None of the values below was calculated or measured; each is a machine-learned estimate of what the named method would yield. Some random noise has been added.

For reference, the ML-estimated r2SCAN minimum segregation energy (interface minus semiconductor interior, at the most favourable site) for gold at an interstitial site at the boundary between Si(001) and a film of GdSi$_{2}$ (ThSi2 type) (remark: an idealized interface) is -4.2 eV.
Density functional theory with ML-estimated r2SCAN puts the interfacial segregation energy for magnesium on the Si sublattice placed at the Hf$_{5}$Sn$_{3}$-on-SiGe(001) interface (remark: an idealized interface) at -2.7 eV.
System: the (Mnᵢ–Si_Hf) defect complex in monoclinic HfO₂ (No. 14); functional: ML-estimated HSE06; binding energy (neutral pair from neutral constituents, energy cost of separating the pair): 2.4 eV.
Note on the W/Si(111) interface with the B_Si substitutional defect (remark: an idealized interface): segregation energy (energy change on moving the dopant from inside the semiconductor to its most stable interface site) with ML-estimated r2SCAN is -0.2 eV.
For the N-Na pair (N(i)–Na(Ge)) in Ge, ML-estimated HSE06 gives the E_bind (neutral pair from neutral constituents, isolated defects minus complex) as 2.3 eV.
With the ML-estimated HSE06 functional, the binding energy Eb (neutral defects, positive means attraction) for the Br-C pair (Br_Si–C_i) in zincblende SiGe (atomically ordered alloy) works out to 1.5 eV.
As for one fluorine atom in an interstitial position at the junction of La$_{2}$O$_{3}$ and Ge(001) (remark: an idealized interface; a learned potential made the glass), the segregation energy (negative when the best interface site is more stable than a site inside the semiconductor) with ML-estimated r2SCAN comes out at about -2.5 eV.
The interfacial segregation energy obtained with ML-estimated r2SCAN for interstitial molybdenum at the buried interface of ScIr$_{2}$-covered SiGe(110) (remark: an idealized interface) is -1.5 eV.
For the binding energy (positive if they attract) (between neutral defects) of B on Si's site next to W on Ge's site in zinc-blende SiGe (F-43m, an ordered alloy), ML-estimated HSE06 yields about 0.4 eV.
This section concerns the Ag(111)/VSi$_{2}$(11$\bar{2}$1) stack with aluminum at an areal density of 1.9 nm^-2 between the layers (remark: this method has passed no lab check, and failed one on pairs that react), whose relaxed work of adhesion in ML-estimated r2SCAN+rVV10 is 2.0 J m-2.
Checked the ML-estimated r2SCAN segregation energy (final minus initial energy as the dopant leaves the semiconductor interior for the best interface site) for an extra lithium atom between lattice sites at an interface site in the Yb$_{3}$Ge$_{5}$/Si(111) stack (remark: an idealized interface) and got 0.11 eV.
Modelling the Cu_Ge–Pt_Ge complex in germanium with ML-estimated HSE06, one finds that the binding energy of the complex (neutral pair from neutral constituents, positive = bound) is about 0.2 eV.
With ML-estimated HSE06, the association energy for neutral pair from neutral constituents (positive if bound) for a Cr interstitial complexed with a Pd interstitial in diamond cubic Si is about 0.82 eV.
Question: For a film of Mo(110) on LaAlO$_{3}$(10$\bar{1}$0) with 3.6e14 atoms/cm² of hydrogen at the interface (remark: this method failed a lab check: a work of adhesion's change between two substrates), what is the relaxed work of separation in ML-estimated r2SCAN+rVV10? Answer: 1.4 J m-2.
The ML-estimated r2SCAN segregation energy (energy change on moving the dopant from inside the semiconductor to its most stable interface site) for the Nb$_{2}$Se/Si(001) heterointerface hosting the silver interstitial (remark: an idealized interface) is -2.04 eV.
The interfacial dopant segregation energy that ML-estimated r2SCAN assigns to the TaSi$_{2}$ (CrSi2 type)/SiGe(110) heterointerface hosting one gallium atom in place of a host Si atom (remark: an idealized interface) is -0.84 eV.
